In place of calculations or measurements, all entries below give a machine-learned model's estimate of what the named method would yield. Some random noise has been added.

The short answer is that the estimated r2SCAN segregation energy per dopant atom for As substituting for Si at the interface of Si(111) with an overlayer of Pt (fcc) (remark: an idealized interface) is -1.03 eV.
With the estimated HSE06 functional, the sequential binding energy (energy with which the preformed neutral cluster holds one further neutral interstitial) for the dopant-decorated vacancy BeV in Ge after capturing B at an interstitial site works out to 4.81 eV.
The entry for one O atom in place of a host Se atom and Au at a site normally held by W in adjacent positions in the bulk 2H-WSe2 lattice records the estimated HSE06 pair binding energy (neutral charge states, negative if unbound) as 0.45 eV.
Using estimated r2SCAN, we find that the segregation energy per atom (most stable interface position minus a position inside the semiconductor) for substitutional Ge on the Si site at the boundary between Si(110) and a film of Ta3Au (remark: an idealized interface) is about -0.1 eV.
Estimated HSE06 puts the pair binding strength (energy by which the neutral pair lies below its separate neutral constituents) for a complex of substitutional S on the Ge site and substitutional Hf on the Ge site at nearest-neighbour separation in SiGe, ordered as zinc blende (the real alloy is random) at 0.7 eV.
The estimated HSE06 pairing energy (isolated neutral defects minus neutral pair, positive if bound) for interstitial W and substitutional H on the O site in adjacent positions in the La2O3 lattice is 2.6 eV.
Estimated r2SCAN relaxed work of separation (cost per unit area of detaching the film, with the impurity on the more favourable face) for the W(110)/WC-ended ζ-Fe2N-type W2C(110) junction incorporating an amount of Al equivalent to 0.64 ML (remark: not checked against measurements): about 3.3 J/m².
Q: What is the estimated HSE06 binding energy (cost of moving the two defects far apart, all species neutral) for the nearest-neighbour pair of interstitial Cl and the Sn-on-Si substitution in silicon? A: about -0.5 eV.
The estimated r2SCAN number for the relaxed work of separation (cost per unit area of detaching the film, with the impurity on the more favourable face) of the interface between Cu(111) and Ti2N(111) (anti-rutile structure) containing 3/4 ML of F (remark: not checked against measurements) is 0.4 J/m2.
The predicted trapping energy (energy released when the neutral cluster binds one more neutral interstitial) for the defect in Ge made by adding Mo at an interstitial site to the Mg3V cluster, using estimated HSE06, is 2.2 eV.
